Estimated by a model fitted to DFT

## monoclinic HfO2 (P21/c), Ag on Hf's site next to Si on O's site
ML-HSE06 results
remark: shallow levels aren't counted
(1-/3-) transition level below the conduction band: 1.87 eV

## 4H-SiC, defect pair of a Be-on-Si substitution and a Zn-on-C substitution
estimated HSE06 results
remark: shallow levels aren't counted
(1+/0) donor level below the conduction band: 2.6 eV